Learned estimates of DFT results for possibly hypothetical materials (not calculations)

Task: estimate the ML-r2SCAN+rVV10 result for bilayer In2Te5 (group 15) (remark: this method failed a lab check).
Answer: work of adhesion (W_ad) 0.283 J/m2

Q: What does ML-r2SCAN+rVV10 give for TaPdSe3 in bilayer form (remark: this method failed a lab check)?
A: The work of adhesion (W_ad) is 0.356 J/m2.